All results below come from a machine-learned surrogate that estimates what the named method would give; none is a calculation or measurement. Some random noise has been added.

According to surrogate HSE06, the pairing energy (energy released on pairing) for neutral pair from neutral constituents for a Mg_Si-Ta_Si pair in zinc-blende Si0.5Ge0.5 (ordered mixed crystal) equals 1.1 eV.
Our surrogate HSE06 estimate of the complex binding energy for neutral pair from neutral constituents (energy released on pairing) for Br_O-Znᵢ in cuprite Cu₂O is about 1.06 eV.
Going by surrogate r2SCAN, the relaxed adhesion energy (work per area to split the interface, minimized over which surface keeps the impurity) for Ni (111) bonded to Si$_{3}$N$_{4}$ (0001) (β-silicon nitride type) with a sheet density of 1.2e15 fluorine atoms per cm² in between (remark: not checked against measurements) should be about 1.5 J m⁻².
[surrogate HSE06] The binding energy (neutral pair from neutral constituents, positive if bound) for a substitutional gallium dopant neighboring a substitutional yttrium dopant (GaSi–YSi) in Si-I is 1.0 eV.
System: HfO$_{2}$ (101) (tetragonal zirconia type) covered first with oxygen at a coverage of 0.33 ML and then with In (101) (remark: not checked against measurements); functional: surrogate r2SCAN; interfacial work of separation (both surfaces relaxed, impurity retained by the one that binds it more strongly): 0.8 J m⁻².
System: interstitial chromium next to interstitial vanadium in zinc-blende gallium phosphide (F-43m, no. 216); functional: surrogate HSE06; binding energy (positive if they attract) (between neutral defects): 1.5 eV.
The surrogate r2SCAN prediction for the bulk-to-interface transfer energy (dopant energy at the best interface site minus that in the semiconductor) of platinum at an interstitial site at the interface between amorphous SiO$_{2}$ and Si (001) (remark: an idealized interface; a learned potential made the glass) is -0.8 eV.
According to surrogate r2SCAN, the energy of segregation (dopant at the optimal interface site minus dopant in the semiconductor) for an extra copper atom between lattice sites at the buried interface of Rh$_{2}$Sn (relaxed from COD 1522864)-covered Ge (001) (remark: an idealized interface) equals -1.33 eV.
The surrogate HSE06 prediction for the pairing energy (positive if bound) for neutral pair from neutral constituents of Fe on Ga's site next to interstitial H in zinc-blende GaAs (F-43m) is about 1.1 eV.
Based on surrogate r2SCAN, the segregation energy (best interface site versus semiconductor bulk, negative values favour pile-up) for a single palladium interstitial at the boundary between Si (110) and a film of Rh$_{2}$Si (remark: an idealized interface) is estimated at about -1.4 eV.
Based on surrogate r2SCAN, the best-site segregation energy (interface minus semiconductor interior) for the Mg/SiGe (001) interface with substitutional antimony (remark: an idealized interface) is estimated at -2.3 eV.
For a La–N defect pair (La_B–N_As) in zinc-blende boron arsenide, the association energy (positive means attraction) for neutral defects at the surrogate HSE06 level of theory is 3.25 eV.
Going by surrogate r2SCAN, the best-site segregation energy (interface minus semiconductor interior) for an extra chromium atom between lattice sites in the interfacial region of Er$_{5}$Si$_{3}$/Ge (001) (remark: an idealized interface) should be about -3.3 eV.
The surrogate HSE06 data give the pairing energy (neutral defects, positive if bound) for Ti on In's site next to interstitial Pd in zinc-blende InP (F-43m) as 0.8 eV.
Within surrogate r2SCAN, the work of separation after relaxation for Al-terminated 312 MAX-type Ti$_{3}$AlC$_{2}$ (0001) coated with Ir (111), with hydrogen at a coverage of 1/4 ML at the boundary (remark: not checked against measurements) comes to 3.9 J m⁻².
With exchange and correlation described by surrogate HSE06, the binding energy (positive if they attract) (between neutral defects) for P replacing Ga neighboring Br replacing N (P$_\text{Ga}$–Br$_\text{N}$) in wurtzite GaN is -0.3 eV.
As for a single nitrogen interstitial at the plane of contact between V$_{3}$Sn (relaxed from COD 1540204) and Si (111) (remark: an idealized interface), the segregation energy (minimum dopant energy over interface sites minus its energy within the semiconductor) with surrogate r2SCAN comes out at -1.89 eV.
